RhF3 (space group R-3c) by ML-DFT (r2SCAN) → vibrational free energy (200 K) 52.0 meV/atom
trigonal Re2Zn2Li4Sr4P4O11 (space group P3m1) by ML-DFT (r2SCAN) → vibrational free energy (200 K) 49.8 meV/atom